ML estimates for possibly hypothetical materials

SrHfN2 in P4/nmm
functional: ML-r2SCAN+rVV10
bulk modulus: 124 GPa

orthorhombic Ag2 Ga1 Na3 O8 Zn1 in Pnma
functional: ML-r2SCAN
remark: without LO-TO splitting
highest zone-center phonon frequency: 676 cm⁻¹